Surrogate-model predictions

According to ML-estimated HSE06, the As_Zn substitutional defect immediately neighbouring Nb substituting for Zn in crystalline InGaZnO4, with Ga and Zn ordered in rows has a binding energy (positive if they attract) (between neutral defects) of -0.03 eV.
According to estimated HSE06, the As_F-B_Ca complex in CaF2 (space group Fm-3m) has a pair binding energy at total charge +2 of 2.15 eV.
According to ML-predicted HSE06, an interstitial Fe atom and one Zn atom in place of a host In atom on neighbouring sites in zinc-blende InP (space group F-43m) has a neutral complex dissociation energy of 1.56 eV.
According to ML-predicted HSE06, the Mo_Ga-Sc_Ga pair in beta-Ga2O3 (space group C2/m) has a binding energy (positive if they attract) (Mo_Ga(+3) + Sc_Ga(0) → Mo_Ga–Sc_Ga(+3)) of 0 eV.
At the surrogate HSE06 level, substitutional nitrogen on the sulfur sublattice next to a selenium atom occupying a sulfur site in 2H-WS2 (space group P63/mmc) (remark: shallow levels aren't counted) shows a transition level above valence band (0/-1) of 0.16 eV.
According to ML-predicted HSE06, Sn_i in charge state 0 in 3C-SiC has a diffusion barrier of 2.11 eV.
According to ML-HSE06, Ca substituting for Al beside a Be_Al substitution in α-Al2O3 has a binding energy (positive if they attract) (Fermi level at mid-gap) of -0.29 eV.
According to ML-HSE06, the first-neighbour pair formed by the Se_Si substitutional defect and a single Co interstitial in silicon has a fixed-charge binding energy for Se_Si(+1) + Co_i(+1) → Se_Si–Co_i(+2) of -0.22 eV.
According to surrogate hybrid DFT (HSE06), interstitial Cu next to interstitial vanadium (V, which isn't a vacancy) in monoclinic HfO2 (space group P21/c) has an association energy (positive = bound) for EF at the CBM of 0.42 eV.
According to surrogate r2SCAN, W in interstitial configuration carrying total charge +3 in HfSiO4 (zircon-type) has a long-range migration barrier of 1.01 eV.
At the surrogate r2SCAN level, the Ga interstitial in the +1 charge state in cuprite Cu2O shows a migration barrier of 0.65 eV.
According to surrogate r2SCAN, Pt on C moving with a neighbouring V_C in the 0 charge state in C (diamond-cubic) has an energy barrier for diffusion (excluding formation) of 8.54 eV.
According to estimated HSE06, Sn substituting for Zr in the first coordination shell of one In atom in place of a host Zr atom in monoclinic ZrO2 (remark: shallow levels aren't counted) has a -1/-3 ionization level above the VBM of 4.33 eV.
According to ML-estimated HSE06, substitutional vanadium next to Cr in an interstitial position in Ge (remark: shallow levels aren't counted) has a (1+/0) defect level above the top of the valence band of 0.43 eV.
According to ML-estimated HSE06, the Zn_Si-Na_i pair in zircon, ZrSiO4 (remark: shallow levels aren't counted) has a ε(0/-1) above the valence band maximum of 1.24 eV.
At the ML-HSE06 level, a complex of germanium in place of one scandium atom and lithium in place of one scandium atom in cubic Sc2O3 (space group Ia-3) shows a charge-conserving binding energy for Ge_Sc(+1) + Li_Sc(0) → Ge_Sc–Li_Sc(+1) of 0.63 eV.